YNi3 on a SiGe (001) substrate by ML-r2SCAN -> interface energy E_int -0.44 J m-2
ScIr on a CdSe (000-1) substrate by ML-r2SCAN -> interface energy E_int -0.01 J m-2